Machine-learning estimates, not calculations

compound  symmetry  case  theory  remark  result
rutile SnO2  -  interstitial O immediately neighbouring P at a site normally held by O  estimated HSE06  shallow levels aren't counted  ε(+3/+1) measured down from the conduction band edge 0.96 eV
tetragonal SrTiO3  I4/mcm  Ag substituting for Sr with Hf at a site normally held by Sr as its nearest neighbour  ML-estimated HSE06  shallow levels aren't counted  ε(+2/+1) − E_V 0.58 eV
fluorite CaF2  -  Si(i) in charge state +4  ML-estimated r2SCAN  -  activation energy for migration 2.4 eV
zinc-blende InP  -  Ga in place of one P atom beside a Cl atom occupying a P site  surrogate HSE06  -  complex binding energy with E_F at the conduction band's bottom 0.82 eV
α-Al2O3  -  Al atom occupying an O site next to an extra, interstitial H atom  surrogate HSE06  -  binding energy in the neutral charge state 3.82 eV
rutile (TiO2)  -  complex of F on the O sublattice and the O-on-Ti substitution at nearest-neighbour separation  ML-HSE06  -  binding energy for F_O(+1) + O_Ti(+1) → F_O–O_Ti(+2) 0.44 eV
beta-Si3N4  P63/m  La_Si-Mg_Si complex  estimated HSE06  shallow levels aren't counted  transition level for +1/0 relative to the VBM 0.55 eV
Hf0.5Zr0.5O2 in hafnia's polar orthorhombic form, with Hf and Zr in alternate (001) planes  -  Ge_Hf-V_Zr pair  ML-estimated HSE06  -  binding energy (positive if they attract) (Ge_Hf(0) + v_Zr(0) → Ge_Hf–v_Zr(0)) 0.6 eV
rock-salt MgO  -  B_Mg with a neighbouring V_Mg, q = -1  surrogate r2SCAN  -  energy barrier for diffusion (excluding formation) 2.21 eV
alpha-quartz GeO2  P3121  vacancy of O next to interstitial Co  estimated HSE06  -  binding energy (attraction positive) for v_O(0) + Co_i(-1) → v_O–Co_i(-1) 0.81 eV
bixbyite Y2O3  -  Sn atom occupying an Y site beside Al substituting for Y  surrogate HSE06  shallow levels aren't counted  position of the +1/-1 level above the VBM 3.96 eV
diamond-cubic Ge  -  extra Be atom between lattice sites with one Li atom in an interstitial position as its nearest neighbour  estimated HSE06  -  binding energy (positive if they attract) (Be_i(0) + Li_i(+1) → Be_i–Li_i(+1)) 0.51 eV